| compound | symmetry | case | theory | remark | result |
|---|---|---|---|---|---|
| TiPt3 | Pm-3m | - | ML-r2SCAN | - | vibrational free energy at 50 K 25.4 meV atom⁻¹ |
| BiTaS₂ | P6₃/mmc | - | ML-r2SCAN | - | absorptive part of the interband relative permittivity at 2 eV 9.3 |
| BaRuTeO6 | P42nm | - | ML-r2SCAN | - | d ln μ/d ln V of the magnetic moment μ 0.21 |
| Co₆Ge₉BMoS | Pm | - | ML-r2SCAN | - | C66 112.5 GPa |
| Ag2LiAsPt4 | I-42m | - | ML-r2SCANh | - | net magnetization 0.000 μB per atom |
| ZrZn11HgGePt3 | C2/m | - | ML-r2SCAN | - | optical reflectivity R at 633 nm 62.8 % |
| Sc₄IrCu₂Ga | R-3m | - | ML-r2SCAN | - | luminous transmittance of a 10 nm thick film 35.9 % |
| LiSrN | P4₂/mmc | - | ML-r2SCAN | - | CB1–CB2 separation 1.39 eV |
| Ge₀.₀₈Sb₀.₂₉Te₀.₆₃ glass | - | - | ML-r2SCAN+rVV10 | a learned potential made the glass | avg. bond length 2.859 Å |
| Mg₂SrB₆O₁₂ | R-3c | - | ML-r2SCAN | - | Debye temperature from the first moment of the phonon density of states 1178 K |
| CdPbF₄ | R-3 | - | ML-r2SCAN shifted to the HSE06 gap | - | absorption coefficient at 589 nm from direct transitions 0.0 per μm |
| KCoHfS₃ | P2₁/m | - | ML-r2SCAN shifted to the HSE06 gap | - | double refraction at long wavelengths 0.65 |
| Ru3Al2Si4 | C2 | - | ML-r2SCAN | - | average volume per atom 13.3 Å³ per atom |
| TaPd4In | C2/m | - | ML-r2SCAN | - | E_form (SOC) -0.41 eV/atom |
| Mg2Pd5Ga5 | Pmmm | - | ML-r2SCAN | - | absorptive part of the interband relative permittivity at 5 eV 6.18 |
| Ga₅Co₂Ag₂ | Cmmm | - | ML-r2SCAN | - | CIE L* 77.1 |
| La₂Ni₃IrAl₄ | P-4m2 | - | ML-r2SCAN | - | small-sphere absorption in water over the 400–700 nm range 19.9 μm²/μm³ |
| TiTaSeSn | P4mm | - | ML-r2SCAN | - | D(EF) with spin-orbit interaction 0.518 per eV per atom |
| Sr₂MgSi₂O₇ | P-42₁m | (001) face | ML-r2SCAN | - | directionally averaged tensile surface stress -1.17 N/m |
| Y₄Se₃S | R-3m | - | ML-r2SCAN+rVV10 | - | optical reflectivity R at 650 nm 78.9 % |
| MnCuAsO6 | Cmm2 | at 300 K | ML-r2SCAN+U | - | lattice thermal conductivity 18.8 W m-1 K-1 |
| Mg₃In₂₈CrN₃₂ | C2 | - | ML-r2SCAN + spin-orbit coupling | - | spin-splitting energy ΔE (CB) 0.0 meV |
| Hg₃SbI₂Br | Pca2₁ | - | ML-r2SCAN+rVV10 | - | net magnetization 0.000 μB per atom |
| Fe₄SbP₁₀ | R3m | - | ML-r2SCAN | - | maximum ρλ over the transport axes 133 ×10⁻¹⁶ Ω m² |
| Cs₃BaBiZrTe₃ | P2₁/c | (21-1) face | ML-r2SCAN | - | predicted surface band gap 1.31 eV |
| Zn₃InP₇ | P-42m | - | ML-r2SCAN | - | polaronic binding energy of a hole 8.8 meV |
| La2MgZrO6 | P21/c | (010) surface | ML-r2SCAN | - | directionally averaged tensile surface stress 0.58 N/m |
| KRbNa₆O₄ | Pnma | - | ML-r2SCAN | - | hole polaron effective mass 18.0 m_e |
| PdPtAuCu | P4mm | - | ML-r2SCAN | - | DOS(EF) 0.625 per eV per atom |
| FeIn2BO6 | C2/c | - | ML-r2SCAN+U | - | largest spin magnetic moment in an atom-centered sphere 3.93 Bohr magnetons |
| Y₉In₁₀GaSi₃Sn₂ | P6₃/mcm | - | ML-r2SCAN | - | C12 45 GPa |
| GeTi₄Se₁₀ | I-4m2 | - | ML-r2SCAN+rVV10 | - | luminous transmittance of a 10 nm thick film 44.3 % |